Estimated by a model fitted to DFT

At the ML-r²SCAN+rVV10 level, a cubic GaSb(111)A/cubic CuI(111)A stack shows an interface separation energy of 0.5 J m⁻².

According to ML-r²SCAN+rVV10, K-terminated KMgF3(001) with a W(110) overlayer (remark: this method failed a lab check: a work of adhesion's change between two substrates) has a work of interfacial separation per unit area of 0.3 J m⁻².

At the ML-r²SCAN+rVV10 level, CaF2(110) with an Al(001) overlayer (remark: this method failed a lab check: a work of adhesion's change between two substrates) shows a work of interfacial separation per unit area of 0.4 J m⁻².

At the ML-r²SCAN+rVV10 level, an orthorhombic YScO3(001)/hexagonal CuScO2(11-20) stack shows an interface separation energy of 1.7 J m⁻².

At the ML-r²SCAN+rVV10 level, a cubic Cu(100)/orthorhombic ScSi(001) stack shows an interface separation energy of 2.7 J m⁻².

According to ML-r²SCAN+rVV10, C2/m BiSe2(100) on Pn-3m Cu2O(110) has an interface separation energy of 1.3 J m⁻².

At the ML-r²SCAN+rVV10 level, a cubic LuMg(110)/tetragonal InGaAs2(100) [zincblende (110)] stack (remark: this method failed a lab check: work of separation) shows an interface separation energy of 2 J m⁻².

According to ML-r²SCAN+rVV10, a tetragonal Pt2Si(112)/cubic ScAs(100) stack has an interface separation energy of 1.7 J m⁻².

According to ML-r²SCAN+rVV10, a trigonal Sb2Te(0001)/monoclinic HfSe3(001) stack (remark: this method failed a lab check: work of separation) has an interface separation energy of 0.3 J m⁻².

At the ML-r²SCAN+rVV10 level, baddeleyite-structured HfO2(−111) with a Ga(010) overlayer (remark: this method failed a lab check: a work of adhesion's change between two substrates) shows a work of interfacial separation per unit area of 1 J m⁻².

According to ML-r²SCAN+rVV10, Fm-3m ZrN(100) on C2/m NbAs2(20-1) has an interface separation energy of 2.1 J m⁻².

At the ML-r²SCAN+rVV10 level, a tetragonal Fe2B(211)/cubic Mo(100) stack shows an interface separation energy of 5 J m⁻².